AuBS2 [I-42d] was studied in ML-r²SCAN, where its mean lattice thermal conductivity with one isotope of each element at 300 K by the Boltzmann equation in r2SCAN equals 1.6 W/(m K).
Within ML-HSE06 + spin-orbit coupling, the In0.375Al0.625As0.625P0.375/indium arsenide heterojunction grown on InP(001) (remark: this method failed a lab check) is found to have an electron barrier from the first layer into the second of -0.9 eV.
a-Si-Al-O-N (cation ratio Si:Al = 56:44, N/(N+O) = 0.1) was studied in ML-r²SCAN+rVV10 (remark: a learned potential made the glass), where its formation energy equals -2.8 eV/atom.
The neutral N vacancy in Hf9Al3N2 [P-3m1] (N-rich chemical potentials) was studied in ML-r²SCAN, where its formation energy equals 3.9 eV.
rhombohedral titanium(III) oxide (0001)/triclinic HZO(001) [baddeleyite (001)] was studied in ML-r²SCAN+rVV10 (remark: this method failed a lab check), where its work of separation equals 2.1 J/m².
Within ML-r²SCAN+rVV10, gallium phosphate (01−12) covered by cobalt(0001) (remark: this method failed a lab check) is found to have a work of separation of 1.2 J/m².
Within ML-r²SCAN+U, CrTaO4 [C2/m] is found to have a mean electron effective mass of 1.5 electron masses.
Within an ML model of the study of adsorption in HSE06+D4 (starting from r²SCAN's structures), the Sr3Co2O6(001) surface [I4/mmm] is found to have an adsorption energy of F by HSE06+D4 of 1.0 eV.
MgCu4As2 [R-3m] was studied in ML-r²SCAN, where its formation energy equals -0.1 eV per atom.
Within an ML model of a dielectric-dependent hybrid + spin-orbit coupling, the BaTi0.5Ge0.5O3/K0.5Ag0.5NbO3 heterojunction grown on BaTi0.5Ge0.5O3(001) (remark: this method failed a lab check) is found to have a hole barrier from the first layer into the second of -0.3 eV.
Within ML-HSE, Zn2Au2O3 [I41/amd] is found to have an estimated band gap of 1.4 eV.
La2Ir2Zn [Immm] was studied in ML-r²SCAN, where its estimated band gap equals 0.0 eV.
the BaRaLi2GeS13(001) surface [P21/c] was studied in ML-r²SCAN+rVV10, where its surface energy equals 0.4 J/m².
Within ML-r²SCAN, a-Ge–As–Se (10 at.% Ge, 53 at.% As and 37 at.% Se) (remark: a learned potential made the glass) is found to have a static dielectric constant of 12.
TiCoCu [P21/m] was studied in ML-r²SCAN, where its estimated band gap equals 0.0 eV.
Within ML-RPBE, the YHf2Sb4(001) surface [Cmcm] is found to have an adsorption energy of OH by RPBE of -1.2 eV.
Li2MoO3(TeO3) [P21/c] was studied in ML-r²SCAN, where its shear modulus equals 30 GPa.
Within ML-r²SCAN, Sr in Ru at 450 K is found to have a free energy of segregation to grain boundaries of -1.7 eV.
Within ML-HSE, amorphous Si63Mg37 oxynitride with 36% N (remark: a learned potential made the glass) is found to have an estimated gap with tail states of 4.2 eV.
Within ML-r²SCAN, PdSnF6 [P-1] (remark: without LO-TO splitting) is found to have a highest zone-center phonon frequency of 600 cm⁻¹.
The neutral Ir vacancy in IrRh8 [I4/mmm] (Ir-rich chemical potentials) was studied in ML-r²SCAN, where its formation energy equals 2.0 eV.
The neutral Sc vacancy in ScPd [Cmcm] (Sc-rich chemical potentials) was studied in ML-r²SCAN, where its formation energy equals 2.8 eV.
Within ML-r²SCAN, a dilute Ge solute in Zr [P6/mmm] is found to have a heat of solution from its element of -1.1 eV.
crystalline Ti3Zn/silica was studied in ML-r²SCAN (remark: a learned potential made the glass; this method failed a lab check), where its effective work function equals 3.8 eV.